Machine-learning estimates, not calculations

Compound; Method; Remark; Work of separation [J/m²]
Pm-3m LuPd(110) on P-3m1 AgScSe2(10-10); estimated r²SCAN+rVV10; this method failed a lab check: work of separation; 1.9
Sr2NBr(0001) (R-3m) covered by HfSi2(010) (Cmcm); estimated r²SCAN+rVV10; this method failed a lab check: work of separation; 0.6
Pm-3n V3Sb(100) on R-3 CaMgC2O6(10-14); estimated r²SCAN+rVV10; this method failed a lab check: work of separation; 1.1
RuAl(100) (Pm-3m) covered by TaN(100) (Fm-3m); estimated r²SCAN+rVV10; -; 5.6
Ag2BaGeS4(100) (I-42m) covered by YGe(001) (Cmcm); estimated r²SCAN+rVV10; this method failed a lab check: work of separation; 1.1
Mo3Al2C(110) (P4132) covered by Pt2Si(112) (I4/mmm); estimated r²SCAN+rVV10; -; 3.8
Cu3TaS4(100) (P-43m) covered by Ir2P(100) (Fm-3m); estimated r²SCAN+rVV10; this method failed a lab check: work of separation; 1.6
Pbam Y4C5(100) on Pm-3m NiAl(111); estimated r²SCAN+rVV10; -; 2
Cmc21 Cs2Se3(010) on P21/c ZnAs2(100); estimated r²SCAN+rVV10; -; 0.4
Ca2Nb2O7(110) (Fd-3m) covered by Hf2Te(100) (C2/m); estimated r²SCAN+rVV10; this method failed a lab check: work of separation; 1.3
Ru2B3(10-12) (P63/mmc) covered by PtSi(011) (Pnma); estimated r²SCAN+rVV10; -; 3.2
C2/m Nb2Se(100) on I4/mcm W5Si3(100); estimated r²SCAN+rVV10; -; 2.2